compound & symmetry & case & method & remark & result \\
\hline
amorphous cobalt-niobium-hafnium-silicon (62 at.% Co, 20 at.% Nb, 7 at.% Hf and 11 at.% Si) & - & - & ML-r2SCAN & a learned potential made the glass; the modulus is about 15% above a fully relaxed glass's & Young's modulus 162 GPa \\
Bi (0001) in contact with Li$_3$PO$_4$ (010) & - & - & ML-r2SCAN+rVV10 with HSE06 band edges & - & electron barrier 4.78 eV \\
Sr2MnPtO6 & I4/m & - & ML-r2SCAN+U & - & plasma frequency 2.12 eV \\
CuScS$_2$ (11-20)/LaRhO$_3$ (100) & - & - & ML-r2SCAN+rVV10 with HSE06 band edges & - & valence offset (film less substrate) 0.64 eV \\
Ba$_2$BCN & Pmmn & (001) facet & ML-r2SCAN & - & ionization energy 1.75 eV \\
InAs$_{1-x}$Sb$_x$ (x = 0.0625)–In$_{0.75}$Al$_{0.25}$As$_{0.625}$P$_{0.375}$ heterointerface on a (110) GaSb substrate & - & - & ML-HSE06 with spin–orbit coupling & this method failed a lab check & electron barrier from the first layer into the second 0.29 eV \\
Pd6Pt2Sb & Immm & - & ML-r2SCAN & - & plasma frequency 3.76 eV \\
amorphous La$_{35.2}$Ba$_{3.3}$B$_{2.9}$O$_{55.1}$N$_{3.5}$ & - & - & ML-r2SCAN+rVV10 & a learned potential made the glass & Young's modulus 69 GPa \\
Mg$_4$SiN$_4$ & Cmcm & - & ML-HSE06 & - & electronic permittivity 4.49 \\
C$_{24}$H$_{32}$LiN$_8$O$_4$V$_2$ & P-1 & - & ML-r2SCAN+rVV10 & - & hole mass 23.6 m_e \\
Li$_6$Mn$_2$As$_3$Ir$_3$O$_{16}$ & R-3m & - & ML-r2SCAN+U & - & hole mass 5.5 m_e \\
amorphous antimony-tellurium-sulfur (8 at.% Sb, 36 at.% Te and 56 at.% S) & - & - & ML-r2SCAN+rVV10 & a learned potential made the glass & formation energy 0.09 eV/atom \\